Estimates for ideal, clean interfaces

With ML-estimated r2SCAN+rVV10, we obtain for Ir2P(110) on top of Pd(111) a work of interfacial separation of 3.67 J/m².
Calculations on P63/mmc Nb2GaC(0001) on Fd-3m LaRu2(111) with ML-estimated r2SCAN+rVV10 yield a work of interfacial separation of 3.21 J/m².